compound  symmetry  method  remark  result
amorphous Ge47Si11Se23As19  -  ML-HSE06  a learned potential made the glass  estimated Eg excluding tail states 1.63 eV
BaNpVSnS₆  Pn3̄m  ML-r2SCAN  -  estimated electronic band gap 0.00 eV